Approximate values from a learned model for known or invented materials (not simulated directly).

When Sr4GeSiB4O14 in P-4 is calculated with ML-HSE, the predicted band gap is 6.6 eV. We ran ML-HSE on cubic Cs8Rb3In4AgCl24 in Fm-3m, cubic and found that its predicted band gap is 3.7 eV.